Estimated by a model fitted to DFT

{"formula": "silicon", "case": "substitutional nitrogen dopant complexed with an iron interstitial defect", "xc": "surrogate hybrid DFT (HSE06)", "remark": "shallow levels aren't counted", "(0/+) donor level above the valence band [eV]": 0.44}
{"formula": "low quartz (silica)", "case": "magnesium at the silicon position complexed with a beryllium interstitial defect", "xc": "ML-estimated hybrid DFT (HSE06)", "remark": "shallow levels aren't counted", "(−/0) acceptor level above the valence band [eV]": 6.4}
{"formula": "gallium arsenide", "case": "hafnium at the gallium position complexed with phosphorus at the gallium position", "xc": "ML-estimated hybrid DFT (HSE06)", "remark": "shallow levels aren't counted", "(+/3+) transition level above the valence band [eV]": 0.45}
{"formula": "tetragonal zirconium silicate", "sg": "I4_1/amd, no. 141", "case": "rhenium at the silicon position complexed with antimony at the zirconium position", "xc": "ML-estimated hybrid DFT (HSE06)", "remark": "shallow levels aren't counted", "(2−/−) double acceptor level above the valence band [eV]": 5.65}